Estimated by a model fitted to DFT

We ran ML-predicted HSE06 on the C_Ga–W_Ga complex in wurtzite gallium nitride (No. 186) (remark: shallow levels aren't counted) and found that its Ec − ε(1+/0) is 0.26 eV.